Surrogate-model predictions

compound	theory	remark	result
strontium (001) coating on polar orthorhombic hafnia-structured hafnium oxide (110)	estimated r²SCAN+rVV10	this method failed a lab check: a work of adhesion's change between two substrates	work of separation (WoS) 1.14 J/m2
P6/mmm LaCu2 (10-10) deposited on Cmce gallium (100)	estimated r²SCAN+rVV10	-	work of interfacial separation 2.61 J/m2
P-3m1 platinum ditelluride (0001) deposited on Pm-3m ScRh3 (111)	estimated r²SCAN+rVV10	-	work of interfacial separation 2.04 J/m2
P4_12_12 Ti5Si4 (001) deposited on P-4m2 InGaSb2 (100) [zincblende (110)]	estimated r²SCAN+rVV10	this method failed a lab check: work of separation	work of interfacial separation 1.89 J/m2
P6_3/mcm Zr5Si3 (0001) deposited on Fm-3m lanthanum (111)	estimated r²SCAN+rVV10	-	work of interfacial separation 2.53 J/m2
P4/mmm MnIr(110) on P-3m1 SnS2(0001)	estimated r²SCAN+rVV10	this method failed a lab check: work of separation	work of interfacial separation 2.47 J/m2
Pm-3m NdCd (100) deposited on P4/mmm NbRu (101)	estimated r²SCAN+rVV10	-	work of interfacial separation 3.04 J/m2
P4/mmm BaNb4O6 (100) deposited on I4_1/a calcium molybdate (001)	estimated r²SCAN+rVV10	this method failed a lab check: work of separation	work of interfacial separation 1.69 J/m2
I-42d silver gallium sulfide (101) deposited on I4/mmm Rb2HgO2 (001)	estimated r²SCAN+rVV10	-	work of interfacial separation 0.29 J/m2
R-3m Sr3P2O8(0001) on P-3m1 BaMg2Bi2(0001)	estimated r²SCAN+rVV10	-	work of interfacial separation 0.71 J/m2
Pm-3n Nb3Pt (100) deposited on P6/mmm yttrium diboride (10-11)	estimated r²SCAN+rVV10	-	work of interfacial separation 3.62 J/m2
I4/mmm tin(IV) fluoride (001) deposited on Fm-3m tin telluride (100)	estimated r²SCAN+rVV10	-	work of interfacial separation 0.29 J/m2
P-62m Pd2Ge (10-10) deposited on Im-3m vanadium (100)	estimated r²SCAN+rVV10	-	work of interfacial separation 4.09 J/m2
R-3m RbTmO2 (0001) deposited on Pnnm iron diarsenide (001)	estimated r²SCAN+rVV10	-	work of interfacial separation 0.4 J/m2
Cr(110) on Y2Si2O7(111) (thortveitite structure)	estimated r²SCAN+rVV10	this method failed a lab check: a work of adhesion's change between two substrates	work of separation (WoS) 1.58 J/m2
I4/mcm pentamolybdenum trisilicide (100) deposited on P4/mcc niobium tetratelluride (100)	estimated r²SCAN+rVV10	-	work of interfacial separation 2 J/m2
Pnma SrCaSi (100) deposited on Imm2 SrSi6N8 (100)	estimated r²SCAN+rVV10	-	work of interfacial separation 2.04 J/m2
Fm-3m K2S(111) on P42/mnm GeO2(101)	estimated r²SCAN+rVV10	-	work of interfacial separation 0.5 J/m2
Pnma SrCaSi (001) deposited on R-3 calcium stannate (0001)	estimated r²SCAN+rVV10	-	work of interfacial separation 1.12 J/m2
Im-3m tantalum (100) deposited on P2_1/m Zn3Mo2O9 (001)	estimated r²SCAN+rVV10	this method failed a lab check: work of separation	work of interfacial separation 3.14 J/m2
P-3m1 palladium ditelluride (0001) deposited on Cmcm niobium monoboride (111)	estimated r²SCAN+rVV10	-	work of interfacial separation 2.05 J/m2
Cmcm LaRh(001) on R-3m LiPb(11-20)	estimated r²SCAN+rVV10	-	work of interfacial separation 1.44 J/m2
Pm-3m PrCd (111) deposited on Pm-3m MgAu (100)	estimated r²SCAN+rVV10	-	work of interfacial separation 2.34 J/m2
Pm-3m NdHg (111) deposited on Pm-3m ScPd3 (111)	estimated r²SCAN+rVV10	-	work of interfacial separation 2.82 J/m2